Estimates for ideal, clean interfaces

* VN(100)/Pt(111): ML-estimated r2SCAN+rVV10 work of separation 2.74 J/m²
* Al(110)/TaS2(0001): ML-estimated r2SCAN+rVV10 work of separation 1.54 J/m²
* Pnma NiSi(111) on R-3m PtCoO2(0001): ML-estimated r2SCAN+rVV10 work of separation 5.8 J/m²
* P63/mmc MoTe2(0001) on F-43m AgI(111)B: ML-estimated r2SCAN+rVV10 work of separation 0.24 J/m²
* Pt2Si(101)/CuAu(110): ML-estimated r2SCAN+rVV10 work of separation 2.72 J/m²
* Pd3B(001)/AlB2-type YSi2(10-11): ML-estimated r2SCAN+rVV10 work of separation 2.84 J/m²
* NdCd(111)/Nb2Se(100): ML-estimated r2SCAN+rVV10 work of separation 1.91 J/m²
* Pbcn Mo2C(010) on P63/mmc Ti2GaN(0001): ML-estimated r2SCAN+rVV10 work of separation 5.07 J/m²